Crystal & Space group & System & Method & Remark & Formation energy with Fermi level in mid gap [eV] \\
\hline
ZnSc$_{2}$S$_{4}$ & Fd-3m & Ni$_{Zn}$, in the growth limit that most favours this defect & ML-r2SCAN with HSE06 band edges & further charges may be stable & 0.27 \\